Estimates for ideal, clean interfaces

Rh₂S₃(100)/Ba₂CaWO₆(001) stack | estimated r2SCAN+rVV10 | work of separation per unit area: 1.2 J/m2
Cd(0001)/ZrSiSe(001) stack | estimated r2SCAN+rVV10 | work of separation per unit area: 0.52 J/m2
SrHg(110)/ZrC(100) stack | estimated r2SCAN+rVV10 | work of separation per unit area: 1.51 J/m2
P21/m HfTe3(001) on R-3m Ba2NF(10-14) | estimated r2SCAN+rVV10 (remark: this method failed a lab check: work of separation) | work of separation per unit area: 0.91 J/m2
Cu₃TaSe₄(100)/MgGeP₂(001) stack | estimated r2SCAN+rVV10 | work of separation per unit area: 0.78 J/m2
Cu(111)/B₁₃C₂(011̄2) stack | estimated r2SCAN+rVV10 | work of separation per unit area: 3.47 J/m2
BaS(100)/AgBr(100) stack | estimated r2SCAN+rVV10 | work of separation per unit area: 0.72 J/m2
Fm-3m Al(100) on R-3m SrCN2(01-12) | estimated r2SCAN+rVV10 (remark: this method failed a lab check: work of separation) | work of separation per unit area: 0.52 J/m2
Ag(111) on SrVO3(110) (cubic perovskite structure) | estimated r2SCAN+rVV10 (remark: this method has passed no lab check, and failed one on pairs that react) | interface separation energy: 0.78 J/m2
P-4m2 Ga2AsP(001) [zincblende (100)] on I41/amd TiO2(112) | estimated r2SCAN+rVV10 | work of separation per unit area: 0.71 J/m2
YPd₃(100)/MoP(0001) stack | estimated r2SCAN+rVV10 | work of separation per unit area: 4.21 J/m2
ZnAl₂O₄(001) with a Hf(0001) overlayer | estimated r2SCAN+rVV10 (remark: this method failed a lab check: a work of adhesion's change between two substrates) | interface separation energy: 1.7 J/m2